Neural-network predictions for possibly hypothetical materials (not first-principles results)

Na$_{4}$Rh$_{3}$IrS$_{8}$ [R$\bar{3}$m, No. 166] was studied in ML-r2SCAN, where its energy of the next conduction band above the lowest one equals 0.28 eV.
Within ML-r2SCAN, Cu$_{2}$TiO$_{4}$ [C2/m, No. 12] is found to have an energy of the next conduction band above the lowest one of 0.16 eV.
BeZn$_{2}$S$_{3}$ [Fdd2, No. 43] was studied in ML-r2SCAN, where its energy of the next conduction band above the lowest one equals 0.22 eV.
BaB2O4 [P21/c] was studied in ML-r²SCAN+rVV10, where its energy of the next conduction band above the lowest one equals 0.06 eV.
InAgGe3Te5 [Cmmm] was studied in ML-r²SCAN+rVV10, where its energy of the next conduction band above the lowest one equals 0.25 eV.
Within ML-r²SCAN+rVV10, BaSi$_{2}$Se$_{5}$ [Fd$\bar{3}$m, No. 227] is found to have an energy of the next conduction band above the lowest one of 0.04 eV.
Within ML-r²SCAN+rVV10, Na$_{2}$ZnSiTe$_{4}$ [I$\bar{4}$2m, No. 121] is found to have an energy of the next conduction band above the lowest one of 2.34 eV.
Tl2Pt3Se4 [Fmmm] was studied in ML-r2SCAN, where its energy of the next conduction band above the lowest one equals 0.61 eV.
Within ML-r2SCAN, Cs$_{3}$BiV$_{2}$O$_{8}$ [P$\bar{3}$m1, No. 164] is found to have an energy of the next conduction band above the lowest one of 0.03 eV.
Rb$_{5}$PaSe$_{5}$ [C2/m, No. 12] was studied in ML-r²SCAN+rVV10, where its energy of the next conduction band above the lowest one equals 0.09 eV.
CsAgF6 [I-4] was studied in ML-r2SCAN, where its energy of the next conduction band above the lowest one equals 0.18 eV.
Within ML-r²SCAN+rVV10, B$_{2}$P$_{2}$As$_{2}$Br$_{4}$Cl$_{6}$ [Cmce, No. 64] is found to have an energy of the next conduction band above the lowest one of 0.00 eV.